Estimates from a network trained on simulations for materials that may not exist:

amorphous Ti-Y-O (cation ratio Ti:Y = 78:22) | ML-r2SCAN+rVV10 (remark: a learned potential made the glass) | Young's modulus of elasticity: 123 GPa
amorphous Sb59Ti41 | ML-r2SCAN+rVV10 (remark: a learned potential made the glass) | Young's modulus of elasticity: 61 GPa
amorphous Zr-Hf-Bi-O (cation ratio Zr:Hf:Bi = 61:31:8) | ML-r2SCAN+rVV10 (remark: a learned potential made the glass) | Young's modulus of elasticity: 134 GPa
amorphous Si-Hf-La-Ta-O (cation ratio Si:Hf:La:Ta = 54:20:17:9) | ML-r2SCAN+rVV10 (remark: a learned potential made the glass) | Young's modulus of elasticity: 77 GPa
amorphous Si64La22Ni14 oxide | ML-r2SCAN+rVV10 (remark: a learned potential made the glass) | Young's modulus of elasticity: 71 GPa
amorphous Fe-Si-La (27 at.% Si and 24 at.% La, balance Fe) | ML-r²SCAN (remark: a learned potential made the glass; the modulus is about 15% above a fully relaxed glass's) | Young's modulus of elasticity: 75 GPa
amorphous Ni-Zr-O (35 at.% Zr and 5 at.% O, balance Ni, ρ = 2.184 g/cm³) | ML-r2SCAN+rVV10 (remark: a learned potential made the glass) | Young's modulus of elasticity: 113 GPa
amorphous Ni-Si (39 at.% Si, balance Ni, ρ = 2.219 g/cm³) | ML-r2SCAN+rVV10 (remark: a learned potential made the glass) | Young's modulus of elasticity: 152 GPa
amorphous C:H (22 at.% H, ρ = 2.788 g/cm³) | ML-r2SCAN+rVV10 (remark: a learned potential made the glass) | Young's modulus of elasticity: 557 GPa
amorphous La-Si-Te-Bi-O (cation ratio La:Si:Te:Bi = 73:15:8:4) | ML-r2SCAN+rVV10 (remark: a learned potential made the glass) | Young's modulus of elasticity: 72 GPa
amorphous Se-Ti-As (16 at.% Ti and 6 at.% As, balance Se) | ML-r2SCAN+rVV10 (remark: a learned potential made the glass) | Young's modulus of elasticity: 18.5 GPa
amorphous Cu-W-Si (25 at.% W and 20 at.% Si, balance Cu) | ML-r²SCAN (remark: a learned potential made the glass; the modulus is about 15% above a fully relaxed glass's) | Young's modulus of elasticity: 138 GPa
amorphous Ga-S-Si (37 at.% S and 6 at.% Si, balance Ga) | ML-r2SCAN+rVV10 (remark: a learned potential made the glass) | Young's modulus of elasticity: 70 GPa
amorphous Fe57Ni23Zr10Al10 | ML-r²SCAN (remark: a learned potential made the glass; the modulus is about 15% above a fully relaxed glass's) | Young's modulus of elasticity: 128 GPa
amorphous S-Se-Ge-Te (22 at.% Se, 13 at.% Ge and 10 at.% Te, balance S) | ML-r2SCAN+rVV10 (remark: a learned potential made the glass) | Young's modulus of elasticity: 12.6 GPa
amorphous Si-Mg-Al-O (cation ratio Si:Mg:Al = 82:15:3) | ML-r2SCAN+rVV10 (remark: a learned potential made the glass) | Young's modulus of elasticity: 72 GPa